Output of a DFT surrogate for materials that may not exist

1. MgSrCa2Se4 in P2/m: ML-r2SCAN+rVV10 bulk modulus 54 GPa
2. CaIrSeO6 in P-31c: ML-r2SCAN and HSE06 ε∞ 4.85
3. glassy Te27Al13.3O31N28.6: ML-r2SCAN+rVV10 (remark: a learned potential made the glass) formation energy relative to the pure elements -1.06 eV atom⁻¹
4. ScW24Mo7(211) surface in Fm-3m: ML-DFT-r2SCAN workfunction 4.23 eV
5. Sr17Ta7Ti7MoO47 in Cmm2: ML-r2SCAN+rVV10 bulk modulus 175 GPa
6. Zr4IrSi4(111) surface in C2/m: ML-DFT-r2SCAN workfunction 4.01 eV
7. CrRh4Ta3 in P4/mmm: ML-DFT-r2SCAN enthalpy of formation -0.44 eV atom⁻¹
8. Ag3PO4(110) on top of YF3(101): ML-r2SCAN+rVV10 (remark: this method failed a lab check) work of separation 0.81 J m-2
9. LiBr(100) on top of CuInS2(101), coincidence cell 2: ML-r2SCAN+rVV10 with HSE06 band edges band offset VBM(film) − VBM(substrate) -1.78 eV
10. stack with a mixed oxide of tin (75%) and thallium (25%) between amorphous SiO2 and amorphous HfO2: ML-DFT-r2SCAN (remark: a learned potential made the glass; this method failed a lab check; the HfO2 is largely crystalline) Vth change -0.335 V
11. I41/a CaMoO4(101) on Pnma SrZrO3(001): ML-r2SCAN+rVV10 (remark: this method failed a lab check) work of separation 1.05 J m-2
12. stack with a mixed oxide of lanthanum (75%) and beryllium (25%) between amorphous SiO2 and amorphous HfO2: ML-DFT-r2SCAN (remark: a learned potential made the glass; this method failed a lab check; the HfO2 is largely crystalline) Vth change -0.515 V
13. Co4Ga3(118) surface in I4/mmm: ML-r2SCAN+rVV10 surface energy 2.01 J m-2
14. Zr3Ta4Co18Re7Os in P2/m, (10-3) surface: ML-DFT-r2SCAN surface energy 2.78 J m-2
15. HgCdBe2Se4(001) surface in I-4: ML-DFT-r2SCAN ionization potential (IP) 5.80 eV
16. Al2GeO5(010) surface in Cc, from the bulk band edges: ML-DFT-r2SCAN ionization potential (IP) 8.29 eV
17. FeInZrS3 in Cmcm, (010) surface: ML-DFT-r2SCAN workfunction 3.89 eV
18. BaWO4(101) on top of LaGaO3(110): ML-r2SCAN+rVV10 (remark: this method failed a lab check) work of separation 1.02 J m-2
19. CsRb3MgBr6 in R-3c: ML-r2SCAN+rVV10 valence-band hole effective mass 8.1 mₑ
20. Co2Si(001) on top of CdAs2(110): ML-r2SCAN+rVV10 (remark: this method failed a lab check) work of separation 2.06 J m-2
21. Fm-3m NiSi2(110) on Pbcn Rh2S3(100), fit 2: ML-r2SCAN+rVV10 with HSE06 band edges (remark: this method failed a lab check) ΦBn 0.44 eV
22. glassy Si-Sr-O (cation ratio Si:Sr = 85:15): ML-DFT-r2SCAN (remark: a learned potential made the glass) zero-frequency dielectric constant 5.38
23. K4CdAsP in P21/m, C on P's site: ML-DD-RSH-CAM (remark: further charges may be stable) (1+/0) CTL above the VBM 1.05 eV
24. In0.0625Ga0.9375Sb/InP on InAs(110): ML-HSE06 + spin-orbit coupling (remark: this method failed a lab check) band offset CBM(second layer) − CBM(first layer) -0.60 eV
25. CuCrTiSe4 in Imma: ML-DFT-HSE06 predicted VBM–CBM gap 0.04 eV
26. VNi2 on InGaP2(110): ML-DFT-r2SCAN γ_int 0.44 J m-2
27. Hf4Mg3Pd in P4/mmm: ML-DFT-r2SCAN predicted VBM–CBM gap 0.00 eV
28. glassy Ta21Si10.8O56.6N11.6: an ML model of a learned potential density (d) 5.57 g cm⁻³
29. Cd2Mn(VO4)2(011) surface in P2_1/c, from the bulk band edges: ML-r2SCAN+U ionization potential (IP) 6.27 eV
30. P4/mcc NbTe4(110) on P-4m2 Si3Ge(110) [diamond structure (100)]: ML-r2SCAN+rVV10 (remark: this method failed a lab check) work of separation 1.09 J m-2
31. bilayer OsS2: ML-r2SCAN+rVV10 (remark: this method failed a lab check) work of separation 0.448 J m-2
32. Ni3NbB(011) surface in Cmcm: ML-r2SCAN+rVV10 surface energy 2.88 J m-2